| Crystal | Symmetry | Case | Functional | Remark | Result |
|---|---|---|---|---|---|
| BeCdSi2P4 | I-4, tetragonal | Al_Si defect | ML-HSE06 hybrid DFT | further charges may be stable | ε(0/-) − Ev 0.06 eV |
| MgNi2Al | P4/mmm, tetragonal | - | ML-r2SCAN meta-GGA | - | predicted energy band gap 0.00 eV |
| film of Al (111) on LaPb3 (110) | - | - | ML-r2SCAN+rVV10 | this method failed a lab check | work of separation W_sep 1.39 J/m2 |
| 4H-SiC channel with an a-Hf0.6Sc0.4O1.8 dielectric | - | - | ML-r2SCAN with hybrid band edges | a learned potential made the glass; this method failed a lab check | conduction-edge offset (barrier for electrons) 0.77 eV |